Estimates, from a fitted model

# ML-estimated volume per atom [Å^3]; ML-estimated total thermal conductivity [W/(m K)]
BaF12In3Rb (C2/c, monoclinic) | 14.7, 1.28
ZrRh3B2 | 12.3, 25.0
NaPS3 | 23, 1.56
Ho2CoGe2 | 19.4, 2.13
Cs(CuSe)2 (I4/mmm) | 24, 3.02
Li2NiAs2 | 16.1, 6.5
Pr3Pt2S8I | 23, 1.35
C8Cl3CoCs4P8W | 24, 1.83
Rb2Sr2ZrAs6O16 | 17.3, 1.15
La3ONSe2 | 23, 2.06
InGaCl4 | 30, 0.75
Mn3SiPd3F22 | 12.8, 2.13
YInPd | 22, 13.1
SeH6Br2O5 | 13.4, 0.91
Rb2MgGe3Se8 | 30, 0.68
Sr6Os2N6O | 17.9, 2.30
CH6O2N3.75B1.25SF5 | 10.6, 1.14
Na2ZnIrO4 | 11.3, 3.74
Y10Si3Cd7 | 25, 2.01
LiEuSbS3 | 23, 1.02
As2Ba3MoO14Zn3 | 15.0, 1.47
AlSnO3 | 13.5, 14.8
Ca2Mg3Re6O18 | 11.0, 4.69
SrNi2FeH8 | 8.4, 3.41
Ta4TbHO12 | 11.7, 1.85
Sc2SnO5 (C2/c, monoclinic) | 12.6, 7.7
Ga4C3 | 12.7, 10.3
Ca2Sn9Pt3 | 23, 16.4
AsC3ONS2F6 | 15.4, 1.07
CoAs2F12 (P-1, triclinic) | 13.1, 1.91
MoBiPd (P-62m, hexagonal) | 18.7, 7.0
KLiMgS2 (I4/mmm, tetragonal) | 22, 2.51